ML estimates (not calculations):

When C₆H₈Sb₂F₃As₃ (space group Cmcm, #63) is calculated with ML-r²SCAN+rVV10 shifted to the HSE06 gap, the Δn at 589 nm is 0.54.

When C₄H₁₄Br₄S₂Pd (space group P2₁/c, #14) is calculated with ML-r²SCAN+rVV10 shifted to the HSE06 gap, the Δn at 589 nm is 0.41.

When C12H8MnN6O5 (space group P-1) is calculated with ML-r²SCAN+rVV10 shifted to the HSE06 gap, the Δn at 589 nm is 0.48.

We ran ML-r²SCAN+rVV10 shifted to the HSE06 gap on Sr₅As₂O₂ (space group C2/m, #12) and found that its Δn at 589 nm is 0.35.

We ran ML-r²SCAN shifted to the HSE06 gap on rubidium indium tin fluoride (RbInSnF₆) (space group P3, #143) and found that its Δn at 589 nm is 0.056.

When RbNaAg₂Se₂O₈ (space group P31c, #159) is calculated with ML-r²SCAN shifted to the HSE06 gap, the Δn at 589 nm is 0.0151.

When cesium rubidium lead chloride (CsRbPb₂Cl₆) (space group R3, #146) is calculated with ML-r²SCAN+rVV10 shifted to the HSE06 gap, the Δn at 589 nm is 0.0238.

When InZr2(PO4)3 (space group R-3c) is calculated with ML-r²SCAN shifted to the HSE06 gap, the Δn at 589 nm is 0.034.

We ran ML-r²SCAN+rVV10 shifted to the HSE06 gap on HfMnPoO₂ (space group R3, #146) and found that its Δn at 589 nm is 0.47.

When magnesium vanadium oxide (Mg₂VO₄) (space group I4₁/amd, #141) is calculated with ML-r²SCAN+U shifted to the HSE06 gap, the Δn at 589 nm is 0.067.

We ran ML-r²SCAN+rVV10 shifted to the HSE06 gap on HfI2 (space group P-1) and found that its Δn at 589 nm is 0.86.

When Ba₃Ga₂(HPO₃)₆ (space group R3̄, #148) is calculated with ML-r²SCAN shifted to the HSE06 gap, the Δn at 589 nm is 0.0105.